At the ML-r2SCAN with HSE06 band edges level, a silver-site vacancy in tetragonal Hg₂AgSbS₄ (I-42m, no. 121) (remark: further charges may be stable) shows an acceptor ionization energy (0/−) of 0.02 eV.
At the ML-hybrid DFT (HSE06) level, Mn on Mg's site in GdMgAlSnN4 (P-1) (remark: further charges may be stable) shows an acceptor ionization energy (0/−) of 2.86 eV.
At the ML-r2SCAN+rVV10 with HSE06 band edges level, Te on Sb's site in Mg3Sb2 (P-3m1) (remark: further charges may be stable) shows an acceptor ionization energy (0/−) of 0.89 eV.
At the ML-hybrid DFT (HSE06) level, interstitial N in Ga3AlN4 (Cm) (remark: further charges may be stable) shows an acceptor ionization energy (0/−) of 2.61 eV.
At the ML-r2SCAN+rVV10 with HSE06 band edges level, bromine incorporated on the indium sublattice in rhombohedral InCdSbTe (R3m, no. 160) (remark: further charges may be stable) shows an acceptor ionization energy (0/−) of 0.92 eV.
At the ML-r2SCAN with HSE06 band edges level, C on As's site in Ga8SbAs7 (F-43m) (remark: further charges may be stable) shows an acceptor ionization energy (0/−) of 0.04 eV.
At the ML-DD-RSH-CAM level, a sulfur-on-aluminum antisite defect in monoclinic aluminium sulfide (Cc, no. 9) (remark: further charges may be stable) shows an acceptor ionization energy (0/−) of 1.40 eV.
At the ML-hybrid DFT (HSE06) level, carbon incorporated on the nitrogen sublattice in orthorhombic Ga₂InN₃ (Cmc2₁, no. 36) (remark: further charges may be stable) shows an acceptor ionization energy (0/−) of 0.80 eV.
According to ML-r2SCAN with HSE06 band edges, bromine incorporated on the selenium sublattice in orthorhombic iron diselenide (Pnnm, no. 58) (remark: further charges may be stable) has an acceptor ionization energy (0/−) of 1.35 eV.
According to ML-hybrid DFT (HSE06), nitrogen incorporated on the tellurium sublattice in cubic Zn₄Te₃Se (P-43m, no. 215) (remark: further charges may be stable) has an acceptor ionization energy (0/−) of 0.08 eV.
According to ML-hybrid DFT (HSE06), a cesium-site vacancy in orthorhombic CsAgS (Pnma, no. 62) (remark: further charges may be stable) has an acceptor ionization energy (0/−) of 0.44 eV.
According to ML-hybrid DFT (HSE06), carbon incorporated on the arsenic sublattice in monoclinic Sr₅Si₂As₆ (C2/c, no. 15) (remark: further charges may be stable) has an acceptor ionization energy (0/−) of 0.26 eV.
According to ML-hybrid DFT (HSE06), selenium incorporated on the arsenic sublattice in orthorhombic FeAs₄ (C222₁, no. 20) (remark: further charges may be stable) has an acceptor ionization energy (0/−) of 1.42 eV.
According to ML-hybrid DFT (HSE06), Sb on Sn's site in Cu6SnWS8 (F-43m) (remark: further charges may be stable) has an acceptor ionization energy (0/−) of 1.45 eV.
According to ML-hybrid DFT (HSE06), a sulfur-site vacancy in orthorhombic Zn₃As₂S₆ (Pnma, no. 62) (remark: further charges may be stable) has an acceptor ionization energy (0/−) of 2.27 eV.
At the ML-hybrid DFT (HSE06) level, interstitial K in K3AgPu2S6 (C2/m) (remark: further charges may be stable) shows an acceptor ionization energy (0/−) of 1.45 eV.